Surrogate-model predictions

1. Pb2OClF(010) with a Rb2PtS2(013) overlayer: estimated r²SCAN+rVV10 work of separation 0.56 J/m²
2. LaRh(001) with an Au(111) overlayer: estimated r²SCAN+rVV10 work of separation 2.58 J/m²
3. Mg(0001) on VSi2(11−21) (C40 structure): estimated r²SCAN+rVV10 (remark: this method has passed no lab check, and failed one on pairs that react) work of separation 1.94 J/m²
4. ScAlN2(100) [wurtzite (11-20)] with a FeAs2(010) overlayer: estimated r²SCAN+rVV10 work of separation 1.53 J/m²
5. TaN(10-10) (P-6m2) with a PtGe2(110) overlayer: estimated r²SCAN+rVV10 work of separation 1.21 J/m²
6. LiZnP(110) with a BaAg2(011) overlayer: estimated r²SCAN+rVV10 (remark: this method failed a lab check: work of separation) work of separation 0.97 J/m²
7. LaCu2(10-11) with an AlB2(10-11) overlayer: estimated r²SCAN+rVV10 work of separation 2.37 J/m²
8. Ti(0001) on NbSi2(0001) (C40 structure): estimated r²SCAN+rVV10 (remark: this method has passed no lab check, and failed one on pairs that react) work of separation 4.58 J/m²
9. Ta2AlC(0001) with a Ru5Si3(010) overlayer: estimated r²SCAN+rVV10 work of separation 5.41 J/m²
10. Ni3Sn4(001) with a Cu(100) overlayer: estimated r²SCAN+rVV10 work of separation 2.43 J/m²
11. Pd(111) with a CrB4(001) overlayer: estimated r²SCAN+rVV10 work of separation 4.49 J/m²
12. Ru7B3(10-10) with a NbGa3(101) overlayer: estimated r²SCAN+rVV10 work of separation 4.06 J/m²